Surrogate-model predictions

| Crystal | Method | Remark | Work of separation [J/m²] |
|---|---|---|---|
| cubic Rb2PtCl6(111) covered by hexagonal Al5C3N(0001) | ML-estimated r2SCAN+rVV10 | - | 0.52 |
| orthorhombic CrB4(101) covered by cubic LaZn(100) | ML-estimated r2SCAN+rVV10 | - | 3.31 |
| trigonal Co2AlSi2(0001) covered by hexagonal Zr5Ge3(0001) | ML-estimated r2SCAN+rVV10 | - | 3.55 |
| orthorhombic Bi2GeO5(100) covered by tetragonal MoSi2(110) | ML-estimated r2SCAN+rVV10 | this method failed a lab check: work of separation | 1.58 |
| hexagonal PtSn(10-10) covered by orthorhombic Fe3C(010) | ML-estimated r2SCAN+rVV10 | - | 3.07 |
| cubic TiRu(100) covered by cubic HfIr3(100) | ML-estimated r2SCAN+rVV10 | - | 6.26 |
| Zn(0001) on WB(110) (α-MoB structure) | ML-estimated r2SCAN+rVV10 | this method has passed no lab check, and failed one on pairs that react | 2.14 |
| Im-3m Li(100) on Pnma ThS2(011) | ML-estimated r2SCAN+rVV10 | this method failed a lab check: work of separation | 1.37 |
| Fd-3m C(111) on R3m ZrCl2(0001) | ML-estimated r2SCAN+rVV10 | - | 0.24 |
| tetragonal BaTiO3(100) covered by cubic Nb(110) | ML-estimated r2SCAN+rVV10 | this method failed a lab check: work of separation | 2.78 |
| Pm-3m LaPd3(100) on P4/mmm PdHg(101) | ML-estimated r2SCAN+rVV10 | - | 2.57 |
| cubic ScPt3(100) covered by orthorhombic Cu3Al(021) | ML-estimated r2SCAN+rVV10 | - | 3.75 |
| Sc2Si2O7(110) covered by Sn(100) | ML-estimated r2SCAN+rVV10 | this method failed a lab check: a work of adhesion's change between two substrates | 0.36 |
| rhombohedral SrCN2(11-20) covered by orthorhombic CoAsS(120) | ML-estimated r2SCAN+rVV10 | - | 0.74 |
| rhombohedral RbErO2(10-14) covered by cubic Fe(110) | ML-estimated r2SCAN+rVV10 | this method failed a lab check: work of separation | 1.07 |
| Si-terminated V3Si(111) covered by Cu3Au(111) | ML-estimated r2SCAN+rVV10 | this method has passed no lab check, and failed one on pairs that react | 3.25 |